RuPd4Mo8Sn2S39 in P-1 by ML-DFT-r2SCAN → electronic permittivity by r2SCAN 8.7
Hf7Si7AsO29 in P-1 by ML-DFT-r2SCAN → electronic permittivity 3.76